Neural-network predictions for known or invented materials (not calculations)

## monoclinic K₃LuBi₂S₆ (space group C2/m, monoclinic), (101̄) slab
ML-r2SCAN+rVV10 results
valence band maximum below the vacuum level: 4.8 eV

## hexagonal Ta₂GaC (0001) covered by rhombohedral boron (112̄0), fit 2
ML-r2SCAN+rVV10 results
remark: this method failed a lab check
work of interfacial separation: 4.5 J/m²

## monoclinic C₇H₆N₄ (space group P2₁/c, monoclinic)
ML-DFT (r2SCAN) results
remark: without LO-TO splitting
top zone-centre optical mode: 3316 cm^-1

## trigonal Hf₂TeS₃ (space group P3̄m1, trigonal), (101̄0) slab
ML-DFT (r2SCAN) results
valence band maximum below the vacuum level: 5.8 eV

## Lu3AlAs4 (space group P-43m), at 300 K
ML-DFT (r2SCAN) results
phonon thermal conductivity of the isotopically pure crystal: 6 W/(m·K)

## (ZnO)₀.₆₆₃(MgO)₀.₁₇₄(In₂O₃)₀.₀₈₇(Ga₂O₃)₀.₀₇₆ glass
ML-r2SCAN+rVV10 results
remark: a learned potential made the glass
volumetric mass density: 5.4 g/cm³

## orthorhombic ThS₂ (space group Pnma, orthorhombic)
ML-r2SCAN+rVV10 results
remark: without LO-TO splitting
top zone-centre optical mode: 354 cm^-1

## tetragonal strontium orthotitanate (001)/cubic barium stannate (110) interface
ML-r2SCAN+rVV10 with HSE06 band edges results
barrier height for holes going from the film to the substrate: 1.6 eV

## lead titanate/BiGa₀.₅In₀.₅O₃, (001) orientation, at the in-plane lattice constant of SrTiO₃
an ML model of a dielectric-dependent hybrid with spin–orbit coupling results
remark: this method failed a lab check
barrier height for holes going from the first layer to the second layer: 0.2 eV

## orthorhombic Ga₄Ge₃Sb₈O₂₁ (space group Pmn2₁, orthorhombic)
ML-DFT (r2SCAN) results
effective mass of a hole (m*_h): 4 m_0

## monoclinic BaZnSiO₄·H₂O (space group Cc, monoclinic), calculated at 300 K
ML-DFT (r2SCAN) results
phonon thermal conductivity of the isotopically pure crystal: 2.1 W/(m·K)

## rhombohedral La₄Ge₃S₁₂ (space group R3c, rhombohedral), (112̄0) slab
ML-r2SCAN+rVV10 results
valence band maximum below the vacuum level: 6.0 eV